Estimated by a model fitted to DFT

{"compound": "HfRu (100) [Pm3̄m]/Xe (111) [Fm3̄m] junction", "method": "ML-r2SCAN+rVV10", "remark": "this method failed a lab check: work of separation", "work of separation [J/m²]": 0.46}
{"compound": "NbP (001) [I4₁md]/Nb₂Se₃ (101̄) [P2₁/m] junction", "method": "ML-r2SCAN+rVV10", "work of separation [J/m²]": 2.5}
{"compound": "NiS (112̄0) [R3m]/NdGa₂ (101̄1) [P6/mmm] junction", "method": "ML-r2SCAN+rVV10", "work of separation [J/m²]": 2.09}
{"compound": "Pa-3 PtP2(100) on Fd-3m ZnGa2O4(100)", "method": "ML-r2SCAN+rVV10", "work of separation [J/m²]": 2.41}
{"compound": "Im-3m W(100) on I4/mmm SnF4(001)", "method": "ML-r2SCAN+rVV10", "remark": "this method failed a lab check: work of separation", "work of separation [J/m²]": 2.26}
{"compound": "Mo₂GaC (0001) [P6₃/mmc]/LaOBr (001) [P4/nmm] junction", "method": "ML-r2SCAN+rVV10", "remark": "this method failed a lab check: work of separation", "work of separation [J/m²]": 0.75}
{"compound": "NdHg (100) [Pm3̄m]/Tb₂O₂Te (103) [I4/mmm] junction", "method": "ML-r2SCAN+rVV10", "remark": "this method failed a lab check: work of separation", "work of separation [J/m²]": 1.64}
{"compound": "P63/mmc Lu(10-10) on P-3m1 PtTe2(0001)", "method": "ML-r2SCAN+rVV10", "work of separation [J/m²]": 2.2}
{"compound": "MgTa₂O₆ (100) [P4₂/mnm]/B (101̄1) [R3̄m] junction", "method": "ML-r2SCAN+rVV10", "work of separation [J/m²]": 2.15}
{"compound": "Pt₃Te₄ (0001) [R3̄m]/BeTe (100) [F4̄3m] junction", "method": "ML-r2SCAN+rVV10", "remark": "this method failed a lab check: work of separation", "work of separation [J/m²]": 0.44}
{"compound": "Pm-3m ThRh3(110) on Pnma SrRuO3(100)", "method": "ML-r2SCAN+rVV10", "work of separation [J/m²]": 3.54}
{"compound": "TiB₂ (101̄2) [P6/mmm]/HgI₂ (001) [P4₂/nmc] junction", "method": "ML-r2SCAN+rVV10", "remark": "this method failed a lab check: work of separation", "work of separation [J/m²]": 1.8}
{"compound": "Ta₅B₆ (010) [Cmmm]/MgAg (100) [Pm3̄m] junction", "method": "ML-r2SCAN+rVV10", "work of separation [J/m²]": 3.34}
{"compound": "PtGe₂ (110) [Pnnm]/SrHBr (001) [P4/nmm] junction", "method": "ML-r2SCAN+rVV10", "remark": "this method failed a lab check: work of separation", "work of separation [J/m²]": 0.27}
{"compound": "Co₂B (101) [I4/mcm]/CaZn₂P₂ (101̄1) [P3̄m1] junction", "method": "ML-r2SCAN+rVV10", "remark": "this method failed a lab check: work of separation", "work of separation [J/m²]": 2.17}
{"compound": "Mg (101̄1) [P6₃/mmc]/Cu₆Sn₅ (110) [C2/c] junction", "method": "ML-r2SCAN+rVV10", "work of separation [J/m²]": 1.77}
{"compound": "BaF₂ (110) [Fm3̄m]/ThSe₂ (101) [Pnma] junction", "method": "ML-r2SCAN+rVV10", "work of separation [J/m²]": 0.77}
{"compound": "Sb (0001) [R3̄m]/Mo₂N (101) [I4₁/amd] junction", "method": "ML-r2SCAN+rVV10", "work of separation [J/m²]": 2.78}
{"compound": "MnO (100) [Fm3̄m]/SrS₂ (001) [I4/mcm] junction", "method": "ML-r2SCAN+rVV10", "work of separation [J/m²]": 0.71}
{"compound": "RbDyO₂ (101̄4) [R3̄m]/CuI (112̄0) [P6₃mc] junction", "method": "ML-r2SCAN+rVV10", "work of separation [J/m²]": 0.56}
{"compound": "Be (101̄0) [P6₃/mmc]/YB₂ (112̄0) [P6/mmm] junction", "method": "ML-r2SCAN+rVV10", "work of separation [J/m²]": 2.73}
{"compound": "SrGa₄ (112) [I4/mmm]/SrMg₂N₂ (0001) [P3̄m1] junction", "method": "ML-r2SCAN+rVV10", "remark": "this method failed a lab check: work of separation", "work of separation [J/m²]": 1.02}
{"compound": "ScAl₃ (100) [Pm3̄m]/BaMoO₃ (100) [Pm3̄m] junction", "method": "ML-r2SCAN+rVV10", "work of separation [J/m²]": 2.85}
{"compound": "ErSb (100) [Fm3̄m]/NdGa₂ (101̄2) [P6/mmm] junction", "method": "ML-r2SCAN+rVV10", "work of separation [J/m²]": 1.72}
{"compound": "LaB₆ (111) [Pm3̄m]/Ac (111) [Fm3̄m] junction", "method": "ML-r2SCAN+rVV10", "work of separation [J/m²]": 1.78}
{"compound": "CsICl₂ (011̄2) [R3̄m]/CuAlSe₂ (101) [I4̄2d] junction", "method": "ML-r2SCAN+rVV10", "work of separation [J/m²]": 0.6}
{"compound": "P63/mmc Dy(0001) on Cmcm CaAg(010)", "method": "ML-r2SCAN+rVV10", "work of separation [J/m²]": 1.46}
{"compound": "Pm-3m Pd3Sn(100) on P-1 Nb2Se9(001)", "method": "ML-r2SCAN+rVV10", "remark": "this method failed a lab check: work of separation", "work of separation [J/m²]": 1.79}
{"compound": "NiGe (101) [Pnma]/TiRe (110) [Pm3̄m] junction", "method": "ML-r2SCAN+rVV10", "work of separation [J/m²]": 4.29}
{"compound": "Im-3m Li(100) on Pm-3m YPt3(110)", "method": "ML-r2SCAN+rVV10", "work of separation [J/m²]": 3.51}
{"compound": "BaAgSb (101̄0) [P6₃/mmc]/CdTe (110) [F4̄3m] junction", "method": "ML-r2SCAN+rVV10", "work of separation [J/m²]": 0.67}
{"compound": "ThP (100) [Fm3̄m]/CuAl (112̄) [C2/m] junction", "method": "ML-r2SCAN+rVV10", "work of separation [J/m²]": 1.77}